MgSn5O6 (C2/m) | ML-r²SCAN + SOC | SOC-corrected r2SCAN band gap 0.69 eV
LaRuSnP (P4/nmm) | ML-r²SCAN+rVV10 | solar-weighted absorptance of an optically thick sample 46.6 %